# ML estimates for materials that may not exist (not calculations)

Within ML-hybrid DFT (HSE06), KMoF3 (space group I4/mcm, No. 140) is found to have a predicted E_gap of 3.16 eV. Within ML-hybrid DFT (HSE06), PGeAsO (space group Pmc21, No. 26) is found to have a predicted E_gap of 0.32 eV. MnO(SeO4) (space group C2/c, No. 15) was studied in an ML model of an optimally tuned hybrid with spin-orbit coupling, where its predicted E_gap equals 2.34 eV. Cu2GeF8 (space group C2/m, No. 12) was studied in ML-hybrid DFT (HSE06), where its predicted E_gap equals 4.79 eV. Within ML-hybrid DFT (HSE06), RbZnIn2P3 (space group P42/mmc) is found to have a predicted E_gap of 0.99 eV. BaAl2Te4 (space group Imma, No. 74) was studied in ML-hybrid DFT (HSE06), where its predicted E_gap equals 1.48 eV. Within ML-hybrid DFT (HSE06), Ca2AuRhN2 (space group Pmmm) is found to have a predicted E_gap of 0.00 eV. Within ML-HSE06+D3, PdAlBiTe (space group R3m, No. 160) is found to have a predicted E_gap of 0.00 eV. Within ML-evGW0, ZnGaAlS4 (space group Imma, No. 74) is found to have a predicted E_gap of 2.98 eV. Hf12ScBi2C6S3 (space group P-6m2, No. 187) was studied in ML-hybrid DFT (HSE06), where its predicted E_gap equals 0.00 eV. Within ML-hybrid DFT (HSE06), Ag3Sb3SnSe8 (space group R-3m, No. 166) is found to have a predicted E_gap of 0.00 eV. Within ML-hybrid DFT (HSE06), Na5OIF2 (space group Immm, No. 71) is found to have a predicted E_gap of 3.33 eV. Na2HfBr6 (space group R-3, No. 148) was studied in ML-HSE06+D3, where its predicted E_gap equals 4.46 eV. Within ML-GW (G0W0@r2SCAN), Rb2Ni2CoS4 (space group Fmmm, No. 69) is found to have a predicted E_gap of 1.54 eV. Within ML-hybrid DFT (HSE06), NaLiSrMgF6 (space group P21) is found to have a predicted E_gap of 9.68 eV. Within ML-hybrid DFT (HSE06), MgPtMoO6 (space group P6322) is found to have a predicted E_gap of 2.59 eV. NaYP4O12 (space group P21/c, No. 14) was studied in ML-hybrid DFT (HSE06), where its predicted E_gap equals 7.73 eV. Within ML-hybrid DFT (HSE06), CSeO4 (space group Pmmn, No. 59) is found to have a predicted E_gap of 5.16 eV. Ba2SeTe (space group Cmcm) was studied in ML-hybrid DFT (HSE06), where its predicted E_gap equals 2.34 eV. Cs2K2HgAs2 (space group R-3m, No. 166) was studied in ML-hybrid DFT (HSE06), where its predicted E_gap equals 1.32 eV. CsCaTlO3 (space group P21/m, No. 11) was studied in ML-hybrid DFT (HSE06), where its predicted E_gap equals 2.56 eV. Within ML-hybrid DFT (HSE06), RbCoNp2S4 (space group Cmcm, No. 63) is found to have a predicted E_gap of 0.20 eV. C6H2S2Cl4 (space group P21/c, No. 14) was studied in ML-hybrid DFT (HSE06), where its predicted E_gap equals 3.25 eV. Within ML-hybrid DFT (HSE06), Na7Be6AlC5N2 (space group P-62m, No. 189) is found to have a predicted E_gap of 0.05 eV. Within ML-hybrid DFT (HSE06), TaRhSi (space group Pna21, No. 33) is found to have a predicted E_gap of 0.00 eV. LaDyO2Cl2 (space group P21/m) was studied in ML-G0W0 with spin-orbit coupling (remark: 4f levels left out), where its predicted E_gap equals 6.84 eV. Within ML-hybrid DFT (HSE06), KUVSe6 (space group P312, No. 149) is found to have a predicted E_gap of 0.77 eV. Within ML-hybrid DFT (HSE06), SnAuSe2 (space group C2/m) is found to have a predicted E_gap of 0.00 eV. Within ML-DD-r2SCANH with spin-orbit coupling, BaLaAgS3 (space group P-1, No. 2) is found to have a predicted E_gap of 2.92 eV. Within ML-hybrid DFT (HSE06), RbAlGe2P4 (space group I-4, No. 82) is found to have a predicted E_gap of 1.50 eV. NaYV2O6 (space group Pmn21, No. 31) was studied in ML-hybrid DFT (HSE06), where its predicted E_gap equals 1.78 eV. Within ML-hybrid DFT (HSE06), Mn3P2O8 (space group C2221, No. 20) is found to have a predicted E_gap of 4.70 eV.